# Predictions of a model fitted to DFT (not simulated directly)

ML-HSE06 gives NdCsTe₂(101̄4) surface [#166] (from the bulk band edges) (remark: 4f levels left out) an ionization energy of 4.65 eV.

ML-HSE06 gives WCoY₂O₆(100) surface [#14] (from the bulk band edges) an ionization energy of 3.87 eV.

ML-HSE06 predicts that the (010) surface of SbMgO(ReO4) [P-1] (from the bulk band edges) has an ionization energy of 5.87 eV.

ML-HSE06 predicts that the (111) surface of Au[B(OF)4]Cl [Pnma] (from the bulk band edges) has an ionization energy of 9.29 eV.

ML-HSE06 predicts that Ge₂NCl₅(011) surface [#14] (from the bulk band edges) has an ionization energy of 8.60 eV.

ML-HSE06 predicts that CrAlCu₂O₄(0001) surface [#164] (from the bulk band edges) has an ionization energy of 5.00 eV.

ML-HSE06 gives AlFeN₂(102) surface [#122] (from the bulk band edges) an ionization energy of 6.14 eV.

ML-HSE06 gives AuNiF₄(011) surface [#2] (from the bulk band edges) an ionization energy of 8.74 eV.

ML-r2SCAN gives a (101̄4) slab of zinc metatitanate (ZnTiO₃) [#148] (from the bulk band edges) an ionization energy of 7.53 eV.

ML-r2SCAN+U gives Mn₄B₂Se₆O₂₅(0001) surface [#147] (from the bulk band edges) an ionization energy of 6.36 eV.

ML-r2SCAN+rVV10 gives Hg₅KCl₁₁(111̄) surface [#12] (from the bulk band edges) an ionization energy of 7.43 eV.

ML-HSE06 gives InGaP₂O₈(0001) surface [#164] (from the bulk band edges) an ionization energy of 8.31 eV.

ML-r2SCAN+rVV10 predicts that C₈H₆BrN(001) surface [#2] (from the bulk band edges) has an ionization energy of 5.55 eV.

ML-HSE06 predicts that Zn₂CuCa₂Sb₃(0001) surface [#194] (from the bulk band edges) has an ionization energy of 4.08 eV.

ML-HSE06 predicts that ZnSr₂AsN(010) surface [#11] (from the bulk band edges) has an ionization energy of 3.52 eV.

ML-r2SCAN predicts that BeRa₂SrS₄(101̄0) surface [#154] (from the bulk band edges) has an ionization energy of 3.96 eV.